- tetragonal TiAl₃(112)/cubic SmRh(110) interface: ML-r2SCAN+rVV10 (remark: this method failed a lab check) work of separation (WoS) 2.84 J/m²
- Ga₃AlN₄ in P4̄3m, Si replacing Al (Si_{Al}): ML-HSE06 (remark: further charges may be stable) (0/+1) CTL above the VBM 3.63 eV
- BaCrO₃ in Pm3̄m: ML-r2SCAN, from the Fermi surface mean free-carrier plasma frequency ωpl 2.27 eV
- Sr6MgAgO5 in P4/mmm, (102) surface: ML-PBEsol E_vac − EF 2.32 eV
- Ag in Im-3m, dilute Pd solute: ML-r2SCAN solution enthalpy referenced to the pure solute element -0.22 eV
- single-layer PdSe₂ contacted by ZrTe₂: ML-r2SCAN+rVV10 with HSE06 band edges (remark: this method failed a lab check) n-type barrier height 1.29 eV
- largely disordered BaMo in contact with ZrO₂, with 4.5 interfacial O atoms per nm²: ML-r2SCAN (remark: a learned potential made the glass; this method failed a lab check) effective gate work function φm,eff 3.36 eV
- interface of Sr₀.₅Pb₀.₅Zr₀.₇₅Ti₀.₂₅O₃ with LaGaO₃ on SrTiO₃(001): an ML model of a dielectric-dependent hybrid + spin-orbit coupling (remark: this method failed a lab check) barrier height for holes going from Sr₀.₅Pb₀.₅Zr₀.₇₅Ti₀.₂₅O₃ to LaGaO₃ 1.14 eV
- CdBr2·2H2O in I-4m2: ML-r2SCAN+rVV10 formation energy from the elements -1.04 eV atom⁻¹
- ScInO₃ in C2/m, (110) face: ML-r2SCAN+rVV10 valence band maximum below the vacuum level 6.42 eV
- Hf6ScGe4Ru in P21/c: ML-r2SCAN formation energy from the elements -0.75 eV atom⁻¹
- interface of InP with HgZnSe (Hg content 37.5%) on Hg₀.₃₇₅Zn₀.₆₂₅Se(001): ML-HSE06 + spin-orbit coupling (remark: this method failed a lab check) barrier height for holes going from InP to Hg₀.₃₇₅Zn₀.₆₂₅Se 0.09 eV
- KTlBiF₆ in Pc: ML-r2SCAN ε(0) 18.8
- TbCo₁₂B₆ in R3̄m: ML-r2SCAN (remark: 4f levels left out) predicted bandgap energy 0.00 eV
- Y(OH)S in P2₁/m, S vacancy (V_{S}) diffusion, ion charge: 1, path: the easiest: ML-r2SCAN on a learned potential's paths barrier height for migration 1.27 eV
- amorphous Si72Ta20La8 oxide: an ML model of a learned potential dens. 3.49 g/cm³
- amorphous In₂₆Sn₇.₂Ge₄.₅O₆₂.₃: ML-r2SCAN+rVV10 (remark: a learned potential made the glass) dens. 6.56 g/cm³
- W₃AlO₄ in Pnma: ML-r2SCAN bulk modulus 224 GPa
- amorphous Si₁₈Ti₈.₇Al₆.₆Sc₁.₄O₆₅.₃: ML-r2SCAN+rVV10 (remark: a learned potential made the glass) dens. 2.71 g/cm³
- trirutile nickel tantalate: ML-HSE06 electronic dielectric constant 4.74
- SbO2(OH) in P-1: ML-r2SCAN ε(0) 7.5
- Cs₃SI in Pnma, (011) face: ML-r2SCAN specific surface energy 0.13 J/m²
- Na(110) on ZrC(110) (rock salt structure): ML-r2SCAN+rVV10 (remark: this method failed a lab check) interfacial cleavage energy 1.54 J/m²
- orthorhombic Bi₂S₃(100)/rhombohedral TlErS₂(0001) heterojunction: ML-r2SCAN+rVV10 with HSE06 band edges (remark: 4f levels left out) barrier height for holes going from Bi₂S₃ to TlErS₂ -1.71 eV